Surrogate-model predictions

formula  system  theory  binding energy (positive if they attract) (Ta_Hf(-1) + W_Hf(-1) → Ta_Hf–W_Hf(-2)) [eV]
monoclinic hafnium oxide  (Ta_{Hf}–W_{Hf}) defect complex  ML-hybrid DFT (HSE06)  0.01